ML-r2SCAN gives a CdW gate on a-HfSiO4 (remark: a learned potential made the glass; this method failed a lab check) an EWF of 4.04 eV.
ML-r2SCAN gives a Zn3Ti gate on a-SiO2 (remark: a learned potential made the glass; this method failed a lab check) an EWF of 3.93 eV.
ML-r2SCAN gives a LuW gate on a-Al2O3 (remark: a learned potential made the glass; this method failed a lab check) an EWF of 3.42 eV.
ML-r2SCAN gives AgIr on amorphous HfO2 (remark: a learned potential made the glass; this method failed a lab check) an EWF of 4.10 eV.
ML-r2SCAN gives W3Au on amorphous ZrO2 (remark: a learned potential made the glass; this method failed a lab check) an EWF of 4.24 eV.
ML-r2SCAN gives TlZr on amorphous SiO2 (remark: a learned potential made the glass; this method failed a lab check) an EWF of 3.96 eV.
ML-r2SCAN predicts that crystalline CrC on amorphous HfO2 (remark: a learned potential made the glass; this method failed a lab check) has an EWF of 4.41 eV.
ML-r2SCAN gives a crystalline Ti3TaN4 gate on a-Al2O3, with 7 O/nm² at the interface (remark: a learned potential made the glass; this method failed a lab check) an EWF of 5.82 eV.
ML-r2SCAN gives a Ru3Ga gate on a-HfO2, with 4.5 O/nm² at the interface (remark: a learned potential made the glass; this method failed a lab check) an EWF of 4.94 eV.
ML-r2SCAN predicts that a Sr gate on a-SiO2 (remark: a learned potential made the glass; this method failed a lab check) has an EWF of 2.86 eV.
ML-r2SCAN gives a Ba3Al gate on a-SiO2 (remark: a learned potential made the glass; this method failed a lab check) an EWF of 2.79 eV.
ML-r2SCAN predicts that a Sr3Cu gate on a-ZrO2 (remark: a learned potential made the glass; this method failed a lab check) has an EWF of 3.54 eV.